Crystal & Space group & Theory & R at λ = 550 nm [%] \\
\hline
Ba2Ti6P & R-3m & ML-r2SCAN meta-GGA & 51.7 \\
Pt4Mn & Im-3m, #229 & ML-r2SCAN meta-GGA & 65.2 \\
PrCuSn & P-62m & ML-r2SCAN meta-GGA & 49.7 \\
PbZr4S8 & R-3m & ML-r2SCAN meta-GGA & 30.4 \\
ZrOs2PtB & P4/mmm & ML-r2SCAN meta-GGA & 47.2 \\
AgPd5Ni4 & P4/mmm, #123 & ML-r2SCAN meta-GGA & 66.6 \\
Al2RhNiV2Mn2 & P-4m2, #115 & ML-r2SCAN meta-GGA & 55.6 \\
Ga9Al7Mg2Y3La6 & Pbam, #55 & ML-r2SCAN meta-GGA & 58.0 \\